At the ML-DFT-HSE06 level, Al on Si's site in La2Si2O7 [C2/m] (remark: further charges may be stable) shows a transition level above valence band (0/-1) of 0.94 eV.
According to ML-DFT-r2SCAN, cubic RaSrCaSeO$_6$ [F-43m] (T = 300 K) has an isotopically pure lattice thermal conductivity of 2.15 W/(m K).